Formula & Space group & Functional & Total (electronic + ionic) dielectric constant \\
\hline
ZnIn2Cu7BiS9 & Cm, monoclinic & ML-r2SCAN and r2SCAN+rVV10 & 14.1 \\
Al2InO4 & I4_1/a, tetragonal & ML-r2SCAN and PBEsol+U & 15.5 \\
CaB2S4 & Cccm, orthorhombic & ML-r2SCAN and r2SCAN+rVV10 & 8.3 \\
Zn15Ti4O24 & I-4 & ML-r2SCAN+U and HSE06 & 12.2 \\
ordered Mg0.8Cd0.2Te0.1Se0.4S0.5 & P1, triclinic & ML-DFT (r2SCAN) & 7.2 \\
C8H8INO & P2_1/c, monoclinic & ML-DFT (r2SCAN) & 4.37 \\
Lu(H2PO2)3 & P-31m, trigonal & ML-r2SCAN+rVV10 and HSE06 & 4.90 \\
ordered Sn0.5Si0.5Se2 & Pnma, orthorhombic & ML-r2SCAN and r2SCAN+rVV10 & 11.4 \\
RbTaO3 (rubidium tantalate) & R3c, rhombohedral & ML-DFT (r2SCAN) & 38.8 \\
BaW2O6 & C2/m, monoclinic & ML-hybrid DFT (HSE06) & 13.9 \\
Y4ThSi12Se2O5 & Cm & ML-hybrid DFT (HSE06) & 16.6 \\
In2CrF8 & C2/m, monoclinic & ML-r2SCAN+U and HSE06 & 6.8 \\
SnVO(PO4) & P-1, triclinic & ML-r2SCAN+U, with HSE06's ε∞ & 21.8 \\
SrY2S4 & Ama2 & ML-r2SCAN and r2SCAN+rVV10 & 15.3 \\
Rb3YO4(OH)2·3H2O & C2/c & ML-DFT (r2SCAN) & 8.5 \\
MnSbO2Cl & Pnma, orthorhombic & ML-r2SCAN+rVV10 and PBEsol+U & 17.5 \\